Approximate values from a learned model:

With ML-r2SCAN with HSE06 band edges, we obtain for a Cl atom occupying a S lattice site in orthorhombic InS (indium monosulfide) [Pnnm] (remark: further charges may be stable) a trap level Et − Ev (+/0) of 2.1 eV.
With ML-DD-RSH-CAM, we obtain for an O vacancy defect in orthorhombic Zn2BaSi2O7 [Cmcm] (remark: further charges may be stable) a trap level Et − Ev (+/0) of 3.9 eV.
Calculations on a F atom occupying an O lattice site in trigonal Y2O2S (yttrium oxysulphide) [P-3m1] with ML-r2SCAN with HSE06 band edges (remark: further charges may be stable) yield a trap level Et − Ev (+/0) of 4.0 eV.
Calculations on In on Cd's site in CdZnSe2 [Cm] with ML-DD-RSH-CAM (remark: further charges may be stable) yield a trap level Et − Ev (+/0) of 2.4 eV.
With ML-HSE06, we obtain for a Zr atom occupying a La lattice site in orthorhombic lanthanum hafnium niobium oxide (LaHfNbO5) [Cmc21] (remark: further charges may be stable) a trap level Et − Ev (+/0) of 1.7 eV.
Calculations on a W atom occupying a Sb lattice site in triclinic Bi3SbO7 [P-1] with ML-HSE06 (remark: further charges may be stable) yield a trap level Et − Ev (+/0) of 2.6 eV.
Calculations on Zr on La's site in Zn2LaO2N [Cmc21] with ML-DD-RSH-CAM (remark: further charges may be stable) yield a trap level Et − Ev (+/0) of 3.5 eV.
Calculations on a Hf atom occupying an O lattice site in double perovskite InBa2SbO6 with ML-DD-RSH-CAM (remark: further charges may be stable) yield a trap level Et − Ev (+/0) of 3.6 eV.
Calculations on interstitial Li in Li8N2S [I41md] with ML-r2SCAN with HSE06 band edges (remark: further charges may be stable) yield a trap level Et − Ev (+/0) of 3.0 eV.
Calculations on a Mn atom occupying a Zn lattice site in orthorhombic GaZnON [Pca21] with ML-r2SCAN with HSE06 band edges (remark: further charges may be stable) yield a trap level Et − Ev (+/0) of 1.3 eV.
Calculations on I on O's site in Ba3OS2 [C2/c] with ML-r2SCAN+rVV10 with HSE06 band edges (remark: further charges may be stable) yield a trap level Et − Ev (+/0) of 3.2 eV.
With ML-DD-RSH-CAM, we obtain for a vanadium atom occupying a Ga lattice site in rhombohedral Ga2O3 (gallium(III) oxide) [R-3c] (remark: further charges may be stable) a trap level Et − Ev (+/0) of 3.0 eV.
Calculations on an O self-interstitial in monoclinic Ag2Tb2As6O19 [C2] with ML-r2SCAN with HSE06 band edges (remark: further charges may be stable; 4f levels left out) yield a trap level Et − Ev (+/0) of 1.1 eV.
Calculations on a La atom occupying a Ba lattice site in orthorhombic barium germanide (Ba2Ge) [Pnma] with ML-r2SCAN with HSE06 band edges (remark: further charges may be stable) yield a trap level Et − Ev (+/0) of 0.3 eV.
Calculations on an O vacancy defect in trigonal SrSiTeO6 [P312] with ML-DD-RSH-CAM (remark: further charges may be stable) yield a trap level Et − Ev (+/0) of 3.9 eV.
With ML-DD-RSH-CAM, we obtain for Te vacancy in TlLaTe2 [R-3m] (remark: further charges may be stable) a trap level Et − Ev (+/0) of 0.8 eV.
With ML-HSE06, we obtain for As on S's site in CaB4S7 [Pmn21] (remark: further charges may be stable) a trap level Et − Ev (+/0) of 0.8 eV.
With ML-HSE06, we obtain for an O vacancy defect in orthorhombic barium magnesium titanium oxide (BaMgTi2O6) [Pmc21] (remark: further charges may be stable) a trap level Et − Ev (+/0) of 4.0 eV.
With ML-HSE06, we obtain for interstitial O in RaTiO3 [R3m] (remark: further charges may be stable) a trap level Et − Ev (+/0) of 0.9 eV.
Calculations on H in an interstitial position in trigonal HfSe2 (hafnium diselenide) [P-3m1] with ML-r2SCAN+rVV10 with HSE06 band edges (remark: further charges may be stable) yield a trap level Et − Ev (+/0) of 1.0 eV.
Calculations on Mg on Hf's site in HfMo2O8 [P-31c] with ML-HSE06 (remark: further charges may be stable) yield a trap level Et − Ev (+/0) of 1.1 eV.
With ML-DD-RSH-CAM, we obtain for N vacancy in ScGa7N8 [Cm] (remark: further charges may be stable) a trap level Et − Ev (+/0) of 3.3 eV.
With ML-HSE06, we obtain for a P vacancy defect in hexagonal magnesium copper phosphide (MgCuP) [P63mc] (remark: further charges may be stable) a trap level Et − Ev (+/0) of 0.5 eV.
With ML-HSE06, we obtain for Cd on Ag's site in Ag2CdSnS4 [I-42m] (remark: further charges may be stable) a trap level Et − Ev (+/0) of 1.3 eV.
With ML-HSE06, we obtain for a F vacancy defect in rhombohedral CaPtF6 (calcium hexafluoroplatinate) [R-3] (remark: further charges may be stable) a trap level Et − Ev (+/0) of 1.3 eV.
Calculations on a Se antisite on the Mg site in tetragonal Mg8TeSe4S3 [P-42m] with ML-r2SCAN+rVV10 with HSE06 band edges (remark: further charges may be stable) yield a trap level Et − Ev (+/0) of 0.7 eV.
With ML-HSE06, we obtain for a Se atom occupying a F lattice site in rhombohedral cesium lithium aluminum fluoride (Cs2LiAl3F12) [R-3m] (remark: further charges may be stable) a trap level Et − Ev (+/0) of 3.8 eV.
With ML-DD-RSH-CAM, we obtain for an Er atom occupying a Cd lattice site in tetragonal cadmium zinc telluride (Cd3ZnTe4) [I-42m] (remark: further charges may be stable; 4f levels left out) a trap level Et − Ev (+/0) of 2.0 eV.
With ML-r2SCAN with HSE06 band edges, we obtain for a Cl atom occupying a S lattice site in triclinic As16S17 [P1] (remark: further charges may be stable) a trap level Et − Ev (+/0) of 1.1 eV.
With ML-r2SCAN with HSE06 band edges, we obtain for a C atom occupying an O lattice site in monoclinic rubidium hafnium oxide (Rb2Hf2O5) [C2/m] (remark: further charges may be stable) a trap level Et − Ev (+/0) of 2.7 eV.
Calculations on a Mo atom occupying a Ta lattice site in gamma-Ta2Ba4O9 [P63/m] with ML-HSE06 (remark: further charges may be stable) yield a trap level Et − Ev (+/0) of 3.4 eV.
Calculations on a vanadium atom occupying a Zr lattice site in tetragonal zirconium titanium oxide (Zr3TiO8) [I-42m] with ML-HSE06 (remark: further charges may be stable) yield a trap level Et − Ev (+/0) of 2.2 eV.